Machine-learning estimates, not calculations

compound, symmetry, system, method, remark, result
monoclinic HfO2, P2_1/c, S atom occupying an O lattice site complexed with a Re atom occupying a Hf lattice site, ML-HSE06 hybrid DFT, shallow levels aren't counted, (8+/7+) charge transition level above the VBM 0.01 eV
alpha-Al2O3, R-3c, C on Al's site next to interstitial N, ML-HSE06 hybrid DFT, shallow levels aren't counted, (2-/3-) charge transition level above the VBM 6.93 eV
β-Ga2O3, C2/m, Mo on Ga's site next to Zn on Ga's site, ML-estimated HSE06 hybrid DFT, shallow levels aren't counted, (0/-) charge transition level above the VBM 3.6 eV
4H-SiC, P63mc, As on Si's site next to S on C's site, surrogate HSE06 hybrid DFT, shallow levels aren't counted, (2+/+) charge transition level above the VBM 1.52 eV
wurtzite ZnO, P6_3mc, Si atom occupying a Zn lattice site complexed with an I atom occupying an O lattice site, ML-HSE06 hybrid DFT, shallow levels aren't counted, (3+/+) charge transition level above the VBM 2.3 eV
diamond cubic Si, Fd-3m, interstitial Si complexed with a Mn interstitial defect, ML-predicted HSE06 hybrid DFT, shallow levels aren't counted, (0/-) charge transition level above the VBM 1.13 eV